| compound | space group | method | estimated energy gap [eV] |
|---|---|---|---|
| CaIr$_{3}$P$_{2}$ | C2/m, No. 12 | ML-r²SCAN | 0.0 |